{"compound": "Ce2ZnAs4", "space_group": "P-4m2", "method": "ML-GGA-PBEsol", "bulk modulus K [GPa]": 78}
{"compound": "Pd5AgS", "space_group": "P4/mmm", "method": "ML-r²SCAN", "bulk modulus K [GPa]": 154}